Crystal; Space group; Functional; Electron band mass [mₑ]
Rb2NaGaAgRuO6; P1; ML-DFT (r2SCAN); 10.4
MgBe₇I₁₃Cl₃; P1, no. 1; ML-r2SCAN+rVV10; 0.96
Ba3Si2Se2; P21/m; ML-r2SCAN, without spin-orbit coupling, over all directions; 0.78
FrSH; P2₁/m, no. 11; ML-r2SCAN+rVV10; 0.36